Estimates for ideal, clean interfaces

Within ML-r2SCAN+rVV10, half-Heusler NbFeSb(110) on a spinel ZnCr2O4(110) substrate is found to have a work of interfacial separation of 2.49 J m⁻².